Rough figures, taken from calculations and perturbed at random

A Sn atom occupying an In lattice site next to F in an interstitial position in InGaZnO4 (space group #10) (alloy in an ordered configuration) was studied in approximate hybrid DFT (HSE06) (remark: Sn_In–F_i(0) is lower with its parts further apart; Sn_In–F_i can rearrange into a lower defect; F_i can rearrange into a lower defect), where its complex binding energy (Fermi level in the middle of the gap, isolated defects minus complex) equals 0.24 eV.
Within approximate hybrid DFT (HSE06), a Ge atom occupying a Si lattice site next to a S atom occupying a C lattice site in 4H-SiC (space group #186) is found to have a complex binding energy (Ge_Si⁰ + S_C²⁺ -> (Ge_Si–S_C)²⁺, isolated defects minus complex) of -0.18 eV.
F on O's site next to N on O's site in θ-Al2O3 (space group C2/m) was studied in approximate hybrid DFT (HSE06), where its complex binding energy (neutral pair from neutral constituents, isolated defects minus complex) equals 4.52 eV.
A Zr atom occupying an In lattice site next to H in an interstitial position in bixbyite In2O3 was studied in approximate hybrid DFT (HSE06), where its complex binding energy (Zr_In¹⁺ + H_i¹⁺ -> (Zr_In–H_i)²⁺, isolated defects minus complex) equals -0.44 eV.
A C atom occupying an O lattice site next to a Sn atom occupying a Ga lattice site in β-Ga2O3 (space group #12) was studied in approximate hybrid DFT (HSE06), where its complex binding energy (C_O²⁻ + Sn_Ga¹⁺ -> (C_O–Sn_Ga)¹⁻, isolated defects minus complex) equals 1.64 eV.
Al on Sc's site next to Al on Sc's site in cubic Sc2O3 (space group Ia-3) was studied in approximate hybrid DFT (HSE06), where its complex binding energy (Fermi level at the host's own trapped hole's level, isolated defects minus complex) equals -0.14 eV.
A N substitutional next to a C self-interstitial in C (space group #227) was studied in approximate hybrid DFT (HSE06), where its complex binding energy (N_C⁰ + C_i¹⁻ -> (N_C–C_i)¹⁻, isolated defects minus complex) equals 5.32 eV.
Within approximate hybrid DFT (HSE06), a B substitutional next to an In substitutional in Si is found to have a complex binding energy (B_Si¹⁻ + In_Si⁰ + h⁺ -> (B_Si–In_Si)⁰, isolated defects minus complex) of 0.46 eV.
Within approximate hybrid DFT (HSE06), a vacancy of S next to interstitial H in 2H-WS2 (space group P63/mmc) is found to have a complex binding energy (neutral pair from neutral constituents, isolated defects minus complex) of 2.39 eV.
A Sr atom occupying a Hf lattice site next to a Ti atom occupying a Hf lattice site in ordered Hf0.5Zr0.5O2 (space group #7) (alloy in an ordered configuration) was studied in approximate hybrid DFT (HSE06) (remark: the host may rearrange around Sr_Hf–Ti_Hf(+1); a lower state of Sr_Hf–Ti_Hf(+1) may be missing; the host may rearrange around Sr_Hf(+1)), where its complex binding energy (Sr_Hf¹⁺ + Ti_Hf⁰ -> (Sr_Hf–Ti_Hf)¹⁺, isolated defects minus complex) equals 0.94 eV.
Within approximate hybrid DFT (HSE06), a Be atom occupying a Ga lattice site next to H in an interstitial position in CuAu-type In0.5Ga0.5As (alloy in an ordered configuration) is found to have a complex binding energy (Fermi level in the middle of the gap, isolated defects minus complex) of 0.28 eV.
Within approximate hybrid DFT (HSE06), a F atom occupying an O lattice site next to a Nb atom occupying a Ti lattice site in tetragonal SrTiO3 (remark: sensitive to the host's soft mode; the perfect host can distort, which the reference lacks) is found to have a complex binding energy (neutral pair from neutral constituents, isolated defects minus complex) of -0.68 eV.
Within approximate hybrid DFT (HSE06), a Na atom occupying a Cu lattice site next to a Na atom occupying a Cu lattice site in Cu2O (space group #224) is found to have a complex binding energy (neutral pair from neutral constituents, isolated defects minus complex) of -0.18 eV.
A C atom occupying an O lattice site next to a Mg atom occupying a Si lattice site in quartz (SiO2) (space group #154) was studied in approximate hybrid DFT (HSE06) (remark: C_O–Mg_Si(-3) may not be converged), where its complex binding energy (C_O¹⁻ + Mg_Si²⁻ -> (C_O–Mg_Si)³⁻, isolated defects minus complex) equals -2.54 eV.
N on O's site next to a vacancy of O in MgO (space group Fm-3m) was studied in approximate hybrid DFT (HSE06), where its complex binding energy (N_O⁰ + V_O²⁺ -> (N_O–V_O)²⁺, isolated defects minus complex) equals 0.33 eV.
Within approximate hybrid DFT (HSE06), Ca on Ga's site next to interstitial F in wurtzite GaN (space group P63mc) (remark: Ca_Ga–F_i can rearrange into a lower defect; F_i can rearrange into a lower defect) is found to have a complex binding energy (Fermi level at the conduction band minimum, isolated defects minus complex) of 0.44 eV.
Within approximate hybrid DFT (HSE06), an O vacancy next to H in an interstitial position in monoclinic ZrO2 (remark: the atom fills the vacancy) is found to have a complex binding energy (V_O¹⁺ + H_i¹⁻ -> (V_O–H_i)⁰, isolated defects minus complex) of 1.57 eV.
Within approximate hybrid DFT (HSE06), a B substitutional next to a N substitutional in Ge is found to have a complex binding energy (neutral pair from neutral constituents, isolated defects minus complex) of 0.83 eV.
A Si atom occupying a Zn lattice site next to H in an interstitial position in ZnO was studied in approximate hybrid DFT (HSE06), where its complex binding energy (Si_Zn²⁺ + H_i¹⁺ -> (Si_Zn–H_i)³⁺, isolated defects minus complex) equals -1.07 eV.
Within approximate hybrid DFT (HSE06), Ge on Al's site next to Sc on Al's site in wurtzite AlN (space group P63mc) is found to have a complex binding energy (Ge_Al¹⁻ + Sc_Al⁰ -> (Ge_Al–Sc_Al)¹⁻, isolated defects minus complex) of 0.51 eV.
An In atom occupying a Hf lattice site next to a S atom occupying an O lattice site in monoclinic HfO2 (space group #14) was studied in approximate hybrid DFT (HSE06) (remark: a level of In_Hf–S_O may be missing), where its complex binding energy (In_Hf¹⁻ + S_O⁴⁺ -> (In_Hf–S_O)³⁺, isolated defects minus complex) equals 1.95 eV.
Within approximate hybrid DFT (HSE06), a F atom occupying an O lattice site next to a Na atom occupying a Sn lattice site in romarchite (SnO) is found to have a complex binding energy (Fermi level at the valence band maximum, isolated defects minus complex) of 0.88 eV.
Within approximate hybrid DFT (HSE06), P on Ge's site next to P on Ge's site in zinc-blende SiGe (space group F-43m) (an ordered alloy) (remark: P_Ge–P_Ge can rearrange into a lower defect) is found to have a complex binding energy (Fermi level in the middle of the gap, isolated defects minus complex) of -0.22 eV.
An Al atom occupying a Ge lattice site next to a N atom occupying an O lattice site in rutile GeO2 was studied in approximate hybrid DFT (HSE06), where its complex binding energy (Al_Ge¹⁻ + N_O⁰ -> (Al_Ge–N_O)¹⁻, isolated defects minus complex) equals 0.09 eV.
Si on N's site next to Si on N's site in β-Si3N4 (space group P63/m) was studied in approximate hybrid DFT (HSE06), where its complex binding energy (Si_N¹⁻ + Si_N¹⁻ -> (Si_N–Si_N)²⁻, isolated defects minus complex) equals 0.86 eV.
F on O's site next to interstitial H in rhombohedral LaAlO3 (space group R-3c) was studied in approximate hybrid DFT (HSE06), where its complex binding energy (F_O¹⁺ + H_i¹⁺ -> (F_O–H_i)²⁺, isolated defects minus complex) equals -0.31 eV.
Al on B's site next to C on N's site in h-BN (space group P63/mmc) was studied in approximate hybrid DFT (HSE06), where its complex binding energy (neutral pair from neutral constituents, isolated defects minus complex) equals -0.02 eV.
N on P's site next to N on P's site in zinc-blende InP (space group F-43m) was studied in approximate hybrid DFT (HSE06), where its complex binding energy (neutral pair from neutral constituents, isolated defects minus complex) equals 0.23 eV.
Within approximate hybrid DFT (HSE06), an O atom occupying an As lattice site next to a Ga vacancy in GaAs (remark: v_Ga can rearrange into a lower defect) is found to have a complex binding energy (Fermi level in the middle of the gap, isolated defects minus complex) of 1.9 eV.